About these data: all values are estimated by a machine-learned model of the named method and are neither calculated nor measured. Some random noise has been added.

If ML-predicted r2SCAN is used for an extra Li atom between lattice sites at the interface of Sb on Ge(110) (remark: an idealized interface), the resulting dopant segregation energy (best interface site relative to the semiconductor interior, negative if the interface is preferred) is -0.8 eV.
For the relaxed separation work (lower of the values for leaving the impurity on the film or on the substrate) for the TiN(001)/B-ended aluminium diboride-type MgB2(0001) stack with 1.1e15 atoms/cm² of B between the layers (remark: not checked against measurements), the ML-predicted r2SCAN value is 1.7 J/m².
Using ML-predicted HSE06, we find that the binding energy (neutral pair relative to its separate neutral parts, positive if bound) for a single Ag atom replacing Ge with the Al_i defect as its nearest neighbour in Ge is about 2.7 eV.
In this work, the pair binding energy for the Mn_Y substitutional defect adjacent to As at a site normally held by O in Y2O3 (Ia-3) (remark: all defects neutral) at the ML-predicted HSE06 level is 2.2 eV.
The predicted energy of segregation (dopant at the optimal interface site minus dopant in the semiconductor) for the As_Si substitutional defect at the interface of Si(110) with an overlayer of ZrSi (remark: an idealized interface), using ML-predicted r2SCAN, is about -0.6 eV.
Based on ML-predicted r2SCAN, the relaxed work of separation (cost per unit area of detaching the film, with the impurity on the more favourable face) for the Al3Sc(111)/Zr-ended aluminium diboride-type ZrB2(0001) stack with B at 12.4 atoms per nm² between the layers (remark: not checked against measurements) is estimated at about 3.2 J/m2.
The table lists the ML-predicted r2SCAN+rVV10 relaxed film-substrate work of separation for the Au(111)/Ti-ended tetragonal perovskite-type PbTiO3(100) junction incorporating O at a dose of 3.1e14 cm^-2 (remark: this method failed a lab check: a work of adhesion's change between two substrates) as 1.3 J/m².
